Rough figures, taken from calculations and perturbed at random

* monoclinic hafnia, In(Hf)–Fᵢ pair: approximate HSE06 (remark: In_Hf–F_i(0) can rearrange into a lower defect; the host may rearrange around In_Hf–F_i(0); In_Hf–F_i can rearrange into a lower defect; the host may rearrange around F_i(0); F_i can rearrange into a lower defect) binding energy (positive if they attract) (In_Hf(0) + F_i(0) → In_Hf–F_i(0)) 1.75 eV